formula & symmetry & system & method & result \\
\hline
Cu22In6V3Cs6Se27 & P-1 & - & ML-r²SCAN+rVV10 & F_vib including zero-point energy at 200 K -9 meV atom⁻¹ \\
MgZr(AsO4)2 & I-4m2 & - & ML-r²SCAN & (e31,f²/ε)_max 1.8 GPa \\
AuAg4Mo & P6/mmm & - & ML-r²SCAN & electronic DOS at the Fermi energy 0.40 per eV per atom \\
AgNi4V4Li3O16 & P-1 & - & ML-r²SCAN & ΔE to next VB (same spin) 0.02 eV \\
TiAgRhPt & Pmmm & - & ML-r²SCAN & interband imaginary permittivity ε″ at 2 eV 47 \\
RuMo5N & Cmmm & - & ML-r²SCAN & magnetization 0.02 T \\
C23H22ClAs3O3 & P1 & - & ML-r²SCAN+rVV10 shifted to the HSE06 gap & α at 589 nm (direct transitions only) 0 per μm \\
HoCu2Ge2 & R32 & - & ML-r²SCAN & plasma frequency along the direction where it is lowest 4.2 eV \\
Li2Mn2Sc2C & P-3m1 & - & ML-r²SCAN & Fermi-level spin polarization magnitude 1 % \\
MoK2Br4F2 & C2/m & - & ML-r²SCAN+U+rVV10 & energy distance to the next-lowest conduction band with the same spin orientation 1.2 eV \\
Li2CsP & Pmmn & neutral P vacancy defect (VP), P-rich & ML-r²SCAN & E_f (unrelaxed) 3.9 eV \\
SrAl2P2 & P63/mmc & - & ML-r²SCAN & Debye temperature θD from the average phonon frequency 462 K \\
Pt2GaMg8 & C2/m & - & ML-r²SCAN & product of electrical resistivity ρ and carrier mean free path λ 16 ×10⁻¹⁶ Ω m² \\
FeZn2Au & P2_1/m & - & ML-r²SCAN & interband imaginary permittivity ε″ at 0.75 eV 55 \\
Zr2Zn2Ga8Ag & R-3m & - & ML-r²SCAN & density of states at the Fermi level 0.28 per eV per atom \\
SrC4O4 & I4/mcm & - & ML-r²SCAN & F_vib including zero-point energy at 200 K 106 meV atom⁻¹ \\
LaCa2CO6 & P-1 & at 300 K & ML-r²SCAN & upper cut-off frequency enclosing 90% of the integrated spectral thermal conductivity κ(ω) 193 1/cm \\
Au6YLi2 & P6/mmm & - & ML-r²SCAN & product of electrical resistivity ρ and carrier mean free path λ 13 ×10⁻¹⁶ Ω m² \\
Zn9ScY2Si6 & Immm & - & ML-r²SCAN & electronic DOS at the Fermi energy 0.25 per eV per atom \\
MgAg2In2 & P-3m1 & - & ML-r²SCAN & density of states at the Fermi level 0.20 per eV per atom \\
Nb2Ag2Sr & I4/mmm & - & ML-r²SCAN & interband imaginary permittivity ε″ at 1.25 eV 23 \\
GaKS2 & R-3m & - & ML-r²SCAN+rVV10 & electron mass parallel to the c-axis 0.7 m₀ \\
V3Ag2O8 & P4bm & - & ML-r²SCAN+U & elastic constant C66 33 GPa \\
Ca6LaGdAl2O12 & P-1 & - & ML-r²SCAN & Poisson's ratio 0.28 \\
Co2LaRa3H12 & P6_3/mmc & - & ML-r²SCAN & largest atomic magnetic moment 0.8 Bohr magnetons \\
Y4CaBaB2S13 & Cmce & at 300 K & ML-r²SCAN+rVV10 & Wigner coherence term as a percentage of total κL 24 \\
CClF3 & P2_1/c & - & ML-r²SCAN+rVV10 & elastic constant C44 5 GPa \\
ErO2H2Cl & P2_1/m & - & ML-r²SCAN+rVV10 & Pugh's ratio B/G 1.8 \\
FeIr3Bi & C2/c & - & ML-r²SCAN & plasma frequency along the direction where it is lowest 1.8 eV \\
Pt4Cr3Ti6N5 & C2/c & - & ML-r²SCAN & product of bulk resistivity and mean free path (ρ0λ) along the optimal axis 19 ×10⁻¹⁶ Ω m² \\
GeC & P3m1 & - & ML-r²SCAN & widest gap in the phonon density of states 191 1/cm \\
YAlBr6 & R3 & - & ML-r²SCAN & band center of the strongest IR absorption 297 1/cm \\